{"formula": "a-SiAlOxNy (Si:Al = 93:7, O:N = 72:28)", "xc": "ML-r²SCAN+rVV10", "remark": "a learned potential made the glass", "formation energy per atom [eV/atom]": -2.34}
{"formula": "LaZn4/CdTe(001) interface", "xc": "ML-r²SCAN with HSE06 band edges", "remark": "this method failed a lab check", "electron injection barrier [eV]": 0.07}
{"formula": "β-Al0.5In0.25Ga1.25O3/β-Al1.25Ga0.75O3 interface, coherently strained to (001)-oriented β-In0.25Ga1.75O3", "xc": "an ML model of a dielectric-dependent hybrid + SOC", "remark": "this method failed a lab check", "band offset VBM(β-Al0.5In0.25Ga1.25O3) − VBM(β-Al1.25Ga0.75O3) [eV]": 0.25}
{"formula": "Ru3Fe8Al12B6", "sg": "Fm-3m", "xc": "ML-r2SCAN", "E_form [eV/atom]": -0.36}
{"formula": "Nb4Mo2FeBi", "sg": "Pmm2", "xc": "ML-r2SCAN", "bulk modulus B [GPa]": 177}
{"formula": "amorphous Se56Ba44 oxide", "xc": "ML-r²SCAN with HSE06's shift", "remark": "a learned potential made the glass; this method failed a lab check", "predicted Tauc gap [eV]": 4.65}
{"formula": "TaGeMoFe", "sg": "F-43m", "case": "(100) surface", "xc": "ML-r2SCAN", "surface energy [J m-2]": 2.37}
{"formula": "amorphous Ge19Ga8Sb5Se68", "xc": "ML-HSE06", "remark": "a learned potential made the glass", "predicted electronic band gap ignoring tail states [eV]": 2.20}
{"formula": "YPt4Zn8", "sg": "I4/mmm", "xc": "ML-r2SCAN", "predicted electronic band gap [eV]": 0.00}
{"formula": "Re(0001)/LaOCl(001) interface", "xc": "ML-r²SCAN+rVV10", "remark": "this method failed a lab check", "ideal work of separation [J m-2]": 0.59}
{"formula": "amorphous Ge42S40Te18", "xc": "ML-r²SCAN+rVV10", "remark": "a learned potential made the glass", "formation energy per atom [eV/atom]": -0.13}
{"formula": "Nb2Cu2B", "sg": "P4/mbm", "case": "(221) surface", "xc": "ML-r2SCAN", "surface energy [J m-2]": 2.51}